Estimated by a model fitted to DFT

| crystal | space group | system | theory | remark | result |
|---|---|---|---|---|---|
| Hf0.5Zr0.5O2 in hafnia's polar orthorhombic form, with Hf and Zr in alternate (001) planes | - | interstitial Be next to interstitial C | ML-predicted HSE06 | - | association energy for Be_i(+2) + C_i(0) → Be_i–C_i(+2) 0.74 eV |
| wurtzite AlN | P63mc | single Br atom replacing N adjacent to the B-on-Al substitution | surrogate HSE06 | - | binding energy for B_Al(0) + Br_N(+2) → B_Al–Br_N(+2) 1.24 eV |
| diamond cubic Si | Fd-3m | nearest-neighbor pair of interstitial chlorine and a C_i interstitial | estimated HSE06 | - | pair binding energy for a Fermi level at the valence band's top 1.27 eV |
| crystalline InGaZnO4, with Ga and Zn ordered in rows | - | substitutional W on the In sublattice beside W at an In site | ML-HSE06 | - | binding energy for W_In(+3) + W_In(+3) → W_In–W_In(+6) -1.84 eV |
| SiC | - | vacancy-mediated Li_C (V_C partner) with charge -2, 3C | ML-estimated r2SCAN | - | long-range migration barrier 4.36 eV |
| zinc-blende GaAs | - | O_As-Sc_Ga complex | ML-predicted HSE06 | - | binding energy associated with O_As(-1) + Sc_Ga(0) → O_As–Sc_Ga(-1) 0.92 eV |
| HfSiO4 | I41/amd | In in place of one Si atom next to an O atom at an interstitial site | ML-HSE06 | shallow levels aren't counted | transition level above valence band (-1/-3) 3.49 eV |
| GeO2 | - | C_i, q = +2, α-quartz | estimated HSE06 | - | migration barrier 1.26 eV |
| monoclinic HfO2 | - | Ba on Hf's site next to C on Hf's site | ML-predicted HSE06 | - | Fermi-level-dependent binding energy at the conduction band's bottom -0.51 eV |
| bulk hexagonal BN | - | Ag_B substitution paired with interstitial O | surrogate HSE06 | shallow levels aren't counted | transition level above valence band (+1/0) 0.52 eV |
| bixbyite Sc2O3 | - | one B atom in place of a host Sc atom and an interstitial H atom side by side | surrogate HSE06 | - | defect-pair binding energy for B_Sc(0) + H_i(-1) → B_Sc–H_i(-1) 1.3 eV |
| beta-Si3N4 | - | nearest-neighbor pair of tellurium at a nitrogen site and substitutional sulfur on the nitrogen sublattice | estimated HSE06 | shallow levels aren't counted | 0/-2 thermodynamic level (from VBM) 4.85 eV |
| monoclinic ZrO2 | - | Fe on the Zr sublattice directly beside La occupying one Zr site | ML-predicted HSE06 | - | binding energy (positive if they attract) (Fe_Zr(-2) + La_Zr(-1) → Fe_Zr–La_Zr(-3)) -0.12 eV |
| wurtzite GaN | P63mc | one H atom in an interstitial position with an extra Ni atom between lattice sites as its nearest neighbour | ML-predicted HSE06 | - | binding energy at E_F = mid-gap 0.25 eV |
| zinc-blende InP | - | I_P substitutional defect adjacent to a single H interstitial | surrogate HSE06 | - | complex binding energy with E_F at mid-gap -0.23 eV |
| SnO | P4/nmm | As_i(-1), tetragonal | estimated r2SCAN | - | rate-limiting migration barrier 0.95 eV |